# Predictions of a model fitted to DFT for known or invented materials

Formula & Space group & System & Method & Remark & Result \\
\hline
LiScGeO4 & Pnma & - & ML-DFT-r2SCAN & - & double refraction 0.053 \\
tetragonal Tm$_2$Nb$_3$Ni$_6$B$_{15}$ (thulium niobium nickel boride) & P4/mmm & - & ML-DFT-r2SCAN & 4f moments left out & magnetization M 0.000 μB/atom \\
orthorhombic intermetallic CrCo$_2$Ni$_6$ & Fmmm & - & ML-DFT-r2SCAN & - & imaginary dielectric function ε$_2$ (interband only) at 1 eV 56 \\
Ca5Ga3Cu17Au6 & R3m & - & ML-DFT-r2SCAN & - & bandwidth of hyperbolic dispersion 0.000 eV \\
NdPt$_2$(100) on a SiC$_2$N$_4$(100) substrate & - & - & ML-r2SCAN+rVV10 & - & closest atomic contact across the interface 2.25 Å \\
triclinic C$_7$H$_{19}$Cl$_2$CuN$_3$ & P$\bar{1}$ & - & ML-r2SCAN+rVV10 shifted to the HSE06 gap & - & RI (long-wavelength limit) 1.64 \\
tetragonal BaAu$_2$SnGe (barium gold tin germanide) & P4/nmm & - & ML-DFT-r2SCAN & - & light transmittance τ$_v$ of a 10 nm layer 31.8 % \\
rhombohedral SrBi$_2$CoO$_6$ (strontium bismuth cobalt oxide) & R3 & - & ML-r2SCAN+U & - & sound velocity v$_T$ (shear mode) 2.04 km s⁻¹ \\
monoclinic YSbF$_8$ & P2$_1$/m & - & ML-r2SCAN + spin-orbit coupling & - & SOC-induced conduction-band spin splitting 0.0 meV \\
BaMg24Zn7S32 & P-43m & - & ML-DFT-r2SCAN & - & tensile modulus 60 GPa \\
CrAg4Au2O4 & P-3m1 & - & ML-DFT-r2SCAN & - & light transmittance τ$_v$ of a 10 nm layer 55.8 % \\
Zn(H3NO4)2(H2NO4)2 & P-1 & - & ML-r2SCAN+U+rVV10 & - & single-crystal elastic constant C12 16 GPa \\
GeSc2Se4 & R-3m & - & ML-r2SCAN+rVV10 & - & in-plane (ab) electron effective mass 0.52 m₀ \\
orthorhombic Cs$_2$NaSb$_4$As$_9$ & Amm2 & - & ML-r2SCAN+rVV10 and r2SCAN & - & maximum k_t² 0.80 % \\
tetragonal Cs$_2$Cd$_5$TeS$_5$ & P$\bar{4}$m2 & calculated at 300 K & ML-DFT-r2SCAN & - & ω at 50% κ$_{ph}$ accumulation 31.7 1/cm \\
monoclinic Ta$_2$V$_3$N (tantalum vanadium nitride) & C2/m & - & ML-DFT-r2SCAN & - & ratio of bulk to shear moduli (K/G) 2.38 \\